CuScS2(11-20) (P3m1) on top of InGaP2(001) (P-4m2) [zincblende (100)] was studied in ML-r²SCAN+rVV10 (remark: this method failed a lab check), where its work of separation equals 0.91 J/m². GaAs0.75P0.25/CdS on InP(001) was studied in ML-HSE06 + spin-orbit coupling (remark: this method failed a lab check), where its hole barrier from the first layer into the second equals 1.44 eV.